ML estimates (not simulated directly).

crystal  space group  functional  states at Fermi level with spin-orbit coupling [per eV per atom]
Hf4Mg2Ta7C11  P-4m2  ML-r²SCAN  0.21